Approximate values: calculated results with some random noise added.

We consider N on O's site next to interstitial H in θ-Al2O3 (C2/m), for which the approximate DFT (r2SCAN) metastable (+2/+1) CTL above the VBM is about 0.23 eV.
For the bulk-to-site segregation energy for silicon contacted by amorphous Mo0.33Si0.67 (sample 2) with Sn in place of Si at site 1 of plane 2 (4 neighboring Si atoms), the approximate HSE06 (Ansatz, unrelaxed, k points: 2, spin orbit: False) value is -0.2 eV.
Density functional theory with approximate hybrid DFT (HSE06) puts the migration barrier for 3D percolation for diffusion of O-site C via O vacancies in cubic magnesium oxide (Fm-3m, rock-salt, charge state 0, unpaired electrons: 2) (remark: If the spin changes on the way, to 0 unpaired electrons, the barrier in r2SCAN could be as low as 3.45 eV; If the spin changes on the way, to 0 unpaired electrons, the barrier in HSE06 could be as low as 3.22 eV) at 4.6 eV.
If you need the metastable (0/−1) CTL above the VBM for the (Ti_Zr–Ge_Zr) defect complex in monoclinic zirconium dioxide (P21/c), approximate hybrid DFT (HSE06) gives 4.09 eV.
